Crystal, Space group, Method, E_vac − E_VBM [eV]
Si17GeC19(010), "P212121, #19", ML-r2SCAN, 5.45
cubic double perovskite MoMgSr2O6(210), -, ML-r2SCAN, 5.04
LaOF(10-17), "R-3m, #166", ML-r2SCAN, 5.77
La2O2Se(10-13), "P63/mmc, #194", ML-r2SCAN+D4, 4.45